Surrogate-model predictions

ML-HSE06 gives the zinc-yttrium pair (Zn_{Ga}–Y_{Ga}) in CuAu-I ordered GaInAs2 [No. 115] (an ordered alloy) a pairing energy for neutral pair from neutral constituents (positive = bound) of 0.05 eV.
ML-estimated HSE06 predicts that Ca on Zn's site next to Sn on Zn's site in InGaZnO4 [P2/m] (an ordered alloy) has a pairing energy for Fermi level in the middle of the gap (positive = bound) of 0.07 eV.
surrogate HSE06 predicts that the tin-arsenic pair (Sn_{Al}–As_{Al}) in B3 AlAs has a pairing energy for (As_{Al}-Sn_{Al})^2+ formed from As_{Al}^+ + Sn_{Al}^+ (positive = bound) of -0.28 eV.
ML-predicted HSE06 gives the zinc-titanium pair (Zn_{Mo}–Ti_{Mo}) in molybdenite (MoS2) [No. 194] a pairing energy for neutral pair from neutral constituents (positive = bound) of 0.49 eV.
ML-HSE06 predicts that the tantalum-selenium pair (Ta_{In}–Se_{O}) in bixbyite In2O3 has a pairing energy for Fermi level at the conduction band minimum (positive = bound) of -0.05 eV.
surrogate HSE06 predicts that the strontium-barium pair (Sr_{Zr}–Ba_{Zr}) in monoclinic ZrO2 has a pairing energy for Fermi level at the conduction band minimum (positive = bound) of -0.33 eV.
estimated HSE06 gives the vanadium interstitial next to a lithium atom occupying a hafnium lattice site in monoclinic HfO2 [No. 14] a pairing energy for neutral pair from neutral constituents (positive = bound) of 8.97 eV.
ML-HSE06 gives the nickel-boron pair (Ni_{i}–B_{Si}) in Si2N2O [No. 36] a pairing energy for Fermi level at the valence band maximum (positive = bound) of 1.06 eV.